Estimated by a model fitted to DFT

crystal & system & theory & remark & result \\
\hline
aluminum nitride & Nb–Zr complex (Nb_Al–Zr_Al) & ML-predicted HSE06 hybrid DFT & - & binding energy of the complex for (Nb_Al–Zr_Al)′ from Nb_Al× + Zr_Al′ (energy cost of separating the pair) 1.45 eV \\
baddeleyite (zirconium dioxide) & Ag–K complex (Ag_Zr–K_i) & surrogate HSE06 hybrid DFT & shallow levels aren't counted & charge-state transition level (-1/-2) referenced to the VBM 1.65 eV \\